Surrogate-model predictions

At the ML-predicted r2SCAN+rVV10 level, the P6₃/mmc BaNiO₃ (101̄0)/F4̄3m GaN (111)A interface shows a work of separation W_sep of 1.4 J/m².
At the ML-predicted r2SCAN+rVV10 level, the P4/nmm BiOI (001)/I4/mcm AgAuF₄ (110) interface shows a work of separation W_sep of 0.3 J/m².